Estimated by a model fitted to DFT

PtTe₂(0001)/KDyS₂(0001) stack; ML-predicted r2SCAN+rVV10 (remark: this method failed a lab check: work of separation); W_sep 0.28 J m-2
AuSn(101̄1)/ThO₂(110) stack; ML-predicted r2SCAN+rVV10 (remark: this method failed a lab check: work of separation); W_sep 0.89 J m-2